{"formula": "Ba7Ni3", "sg": "P63mc", "xc": "ML-r²SCAN", "DOS at E_F [per eV per atom]": 0.7}